# Approximate values from a learned model for possibly hypothetical materials (not calculations)

ML-r2SCAN+U+rVV10 shifted to the HSE06 gap run on PtFeCl₆ [C2/c, #15] finished: predicted onset above band gap = 0.089 eV
ML-r2SCAN shifted to the HSE06 gap run on Rb3Pr2(BO3)3 [Pm] (remark: 4f levels left out) finished: predicted onset above band gap = 0.596 eV
ML-r2SCAN+rVV10 shifted to the HSE06 gap run on Mo₂H₆NBr₂ [P-1, #2] finished: predicted onset above band gap = 0.185 eV
ML-r2SCAN+rVV10 shifted to the HSE06 gap run on beryllium dinitride [R3m, #160] finished: predicted onset above band gap = 0.247 eV
ML-r2SCAN shifted to the HSE06 gap run on K₂Rb₃CsF₆ [C2/m, #12] finished: predicted onset above band gap = 0.134 eV
ML-r2SCAN+rVV10 shifted to the HSE06 gap run on Se₂₀H₁₂Zn₃N₂O₁₂ [P-1, #2] finished: predicted onset above band gap = 0.087 eV
ML-r2SCAN+rVV10 shifted to the HSE06 gap run on KZnClF₂ [P2₁/m, #11] finished: predicted onset above band gap = 0.142 eV
ML-r2SCAN shifted to the HSE06 gap run on InSeO₄F [P-1, #2] finished: predicted onset above band gap = 0.711 eV
ML-r2SCAN+rVV10 shifted to the HSE06 gap run on CH₆ClN₂LiO₂ [Pmn2₁, #31] finished: predicted onset above band gap = 0.240 eV
ML-r2SCAN+rVV10 shifted to the HSE06 gap run on KCs₂Sb₂Cl₉ [P-3m1, #164] finished: predicted onset above band gap = 0.073 eV
ML-r2SCAN+U shifted to the HSE06 gap run on LiCoPdO4 [Imma] finished: predicted onset above band gap = 0.346 eV
ML-r2SCAN shifted to the HSE06 gap run on DyYAg2Se4 [Cmm2] (remark: 4f levels left out) finished: predicted onset above band gap = 0.697 eV
ML-r2SCAN+rVV10 shifted to the HSE06 gap run on Ba2Cd2Sb2PbO2 [C2/m] finished: predicted onset above band gap = 0.457 eV
ML-r2SCAN+U shifted to the HSE06 gap run on GaTiMoO6 [P42nm] finished: predicted onset above band gap = 0.158 eV
ML-r2SCAN+U shifted to the HSE06 gap run on Mg₂Sr₃O₆ [I4/mmm, #139] finished: predicted onset above band gap = 0.448 eV
ML-r2SCAN shifted to the HSE06 gap run on ZnH2 [C2/m] finished: predicted onset above band gap = 0.914 eV